Neural-network predictions (not first-principles results)

[ML-r2SCAN with HSE06's shift] melt-quenched amorphous Si₀.₆Al₀.₂₆B₀.₁₄O₁.₈ (remark: a learned potential made the glass; this method failed a lab check): predicted Tauc gap = 6.95 eV